ML-r2SCAN+rVV10 with HSE06 band edges gives Ba2Nb5O9(001) (P4/mmm)/InSe(0001) (R3m) (remark: this method failed a lab check) an n-type Schottky barrier height of -0.27 eV.